Predictions of a model fitted to DFT for materials that may not exist (not calculations):

Calculations on Ni$_3$Mn$_2$La [No. 191] with ML-r²SCAN yield a bulk modulus B of 112 GPa.
Calculations on amorphous As77Se18Te5 with an ML model of a learned potential yield a density of 4.59 g/cm³.
With ML-r2SCAN with HSE06 band edges, we obtain for a ScP/GaSb (110) stack (remark: this method failed a lab check) a Schottky barrier height for electrons of 0.39 eV.
With ML-r2SCAN+rVV10 with HSE06 band edges, we obtain for tellurium-site bromine (BrTe) in PdBaTe [No. 109] (growth conditions most conducive to defect formation) (remark: further charges may be stable) an E$_{form}$ (E$_F$ at midgap) of 1.44 eV.
With ML-r2SCAN+rVV10, we obtain for cubic Th (100) covered by hexagonal YB$_2$ (11-20) (remark: this method failed a lab check) a W$_{sep}$ of 2.60 J m-2.
With ML-r2SCAN+rVV10, we obtain for non-crystalline 80SnO$_2$–15ZnO–5WO$_3$ (mol%) (remark: a learned potential made the glass) an energy of formation of -1.75 eV/atom.
Calculations on Ag3Zn on amorphous Al2O3 with ML-r²SCAN (remark: a learned potential made the glass; this method failed a lab check) yield an effective workfunction Φ$_{eff}$ of 3.98 eV.
With ML-DD-RSH-CAM, we obtain for an oxygen monovacancy (v$_{O}$) in CsVAs$_2$O$_8$ [No. 147] (remark: further charges may be stable) a (+1/0) charge transition level above the VBM of 3.28 eV.
Calculations on P63/mmc BN(0001) on P4mm BaTiO3(100) with ML-r2SCAN+rVV10 with HSE06 band edges yield a VBM of the film relative to the substrate of 0.59 eV.
Calculations on P$_3$H$_8$MgN$_2$S$_6$ [No. 19] with ML-HSE06 yield a predicted band-gap energy of 3.85 eV.
With ML-r²SCAN, we obtain for Sr$_3$Pd/a-HfSiO$_4$, with 2 O/nm² at the interface (remark: a learned potential made the glass; this method failed a lab check) an effective workfunction Φ$_{eff}$ of 3.69 eV.
Calculations on CuIn$_4$Zn$_2$Mg$_2$Sr$_4$ [No. 166] with ML-PBEsol with spin–orbit coupling yield a resistivity ρ at 300 K of 41.8 μΩ cm.